Fe2PdF6 in P4_2/mnm, evaluated at temperature T = 300 K
functional: ML-r²SCAN+U
monoisotopic lattice thermal conductivity: 5.7 W/(m·K)

Sn(OH)Cs in Cmc2_1, temperature: 300
functional: ML-r²SCAN+rVV10
lattice contribution to the thermal conductivity at 300 K (directional average, single isotope per element, r2SCAN + BTE): 1.37 W/(m·K)

Si2V3O8 in C2/m, at 300 K
functional: ML-r²SCAN+U
monoisotopic lattice thermal conductivity: 21.1 W/(m·K)

Cu2Cd3P10 in R3m, evaluated at temperature T = 300 K
functional: ML-r²SCAN+rVV10
monoisotopic lattice thermal conductivity: 1.35 W/(m·K)

Cs15RbSn8Br12F36 in Pmm2, temperature: 300
functional: ML-r²SCAN
lattice contribution to the thermal conductivity at 300 K (directional average, single isotope per element, r2SCAN + BTE): 0.35 W/(m·K)

Ba4TaGa2SbO12 in P1, evaluated at temperature T = 300 K
functional: ML-r²SCAN
monoisotopic lattice thermal conductivity: 3.8 W/(m·K)

Ba3Ca2MgGa8O20 in I-42m, temperature: 300
functional: ML-r²SCAN
lattice contribution to the thermal conductivity at 300 K (directional average, single isotope per element, r2SCAN + BTE): 1.54 W/(m·K)

CdInSbSe in R3m
functional: ML-r²SCAN+rVV10
lattice contribution to the thermal conductivity at 300 K (directional average, single isotope per element, r2SCAN + BTE): 5.9 W/(m·K)

Cs2ZnPb in Cmcm, temperature: 300
functional: ML-r²SCAN
lattice contribution to the thermal conductivity at 300 K (directional average, single isotope per element, r2SCAN + BTE): 0.41 W/(m·K)

CuMgInTe3 in C2221, temperature: 300
functional: ML-r²SCAN+rVV10
lattice contribution to the thermal conductivity at 300 K (directional average, single isotope per element, r2SCAN + BTE): 6.4 W/(m·K)

Ca2Sc2Si2Bi2O13 in R3m
functional: ML-r²SCAN
lattice contribution to the thermal conductivity at 300 K (directional average, single isotope per element, r2SCAN + BTE): 2.09 W/(m·K)

Co2GeO4 in R-3m, evaluated at temperature T = 300 K
functional: ML-r²SCAN+U
monoisotopic lattice thermal conductivity: 23.8 W/(m·K)

Mn2SiO4 in P4_322, evaluated at temperature T = 300 K
functional: ML-r²SCAN+U
monoisotopic lattice thermal conductivity: 6.7 W/(m·K)

CaPb4Se5 in I4/m, temperature: 300
functional: ML-r²SCAN+rVV10
lattice contribution to the thermal conductivity at 300 K (directional average, single isotope per element, r2SCAN + BTE): 1.45 W/(m·K)

Ba24Zr5RuO36 in P-3
functional: ML-r²SCAN
lattice contribution to the thermal conductivity at 300 K (directional average, single isotope per element, r2SCAN + BTE): 1.37 W/(m·K)

SrCoRuO6 in P312, evaluated at temperature T = 300 K
functional: ML-r²SCAN+U
monoisotopic lattice thermal conductivity: 6.9 W/(m·K)

Sn12TeSe9S2 in R32, temperature: 300
functional: ML-r²SCAN+rVV10
lattice contribution to the thermal conductivity at 300 K (directional average, single isotope per element, r2SCAN + BTE): 0.94 W/(m·K)

Rb4P2S6 in C2/m, evaluated at temperature T = 300 K
functional: ML-r²SCAN
monoisotopic lattice thermal conductivity: 0.64 W/(m·K)

Ag2In2SeTe3 in C2, evaluated at temperature T = 300 K
functional: ML-r²SCAN
monoisotopic lattice thermal conductivity: 1.23 W/(m·K)

Ca2CdGaO5 in Pnma, evaluated at temperature T = 300 K
functional: ML-r²SCAN+U
monoisotopic lattice thermal conductivity: 2.76 W/(m·K)

Y5ScN6 in C2/m, at 300 K
functional: ML-r²SCAN
monoisotopic lattice thermal conductivity: 7.7 W/(m·K)

CdZn4Be3Se8 in P4_122
functional: ML-r²SCAN
lattice contribution to the thermal conductivity at 300 K (directional average, single isotope per element, r2SCAN + BTE): 6.7 W/(m·K)

Ho2In5CoS3O8 in Cmcm, temperature: 300
functional: ML-r²SCAN+rVV10
lattice contribution to the thermal conductivity at 300 K (directional average, single isotope per element, r2SCAN + BTE): 4.5 W/(m·K)

SnCoS2 in P2_1/c, evaluated at temperature T = 300 K
functional: ML-r²SCAN
monoisotopic lattice thermal conductivity: 1.72 W/(m·K)